Estimated by a model fitted to DFT

formula  method  remark  work per unit area to separate the interface into two free surfaces [J m-2]
film of Al(111) on CaTiO3(100)  surrogate r²SCAN+rVV10  this method failed a lab check: work of separation  1.1
film of W2C(111) on Ti9Se2(010)  surrogate r²SCAN+rVV10  -  3.9
Fm-3m Ni(110) on F-43m CdTe(110)  surrogate r²SCAN+rVV10  this method failed a lab check: work of separation  1.7
Pm-3m YbPd(110) on Pm-3m ScPt3(110)  surrogate r²SCAN+rVV10  -  3.6
film of Li(111) on Ba3As2O8(0001)  surrogate r²SCAN+rVV10  this method failed a lab check: work of separation  0.7
film of Ta2Se(001) on BiO2(11-1)  surrogate r²SCAN+rVV10  this method failed a lab check: work of separation  0.4
film of YCu5(10-10) on bcc W(110)  surrogate r²SCAN+rVV10  -  3.4
R-3m RbSmO2(10-14) on F-43m BN(110)  surrogate r²SCAN+rVV10  -  1.1